# A fitted model's guesses for materials that may not exist

Mg5Sn2Se3I8 (P-3m1) by ML-r²SCAN => electronic contribution to the dielectric constant from r2SCAN 5.85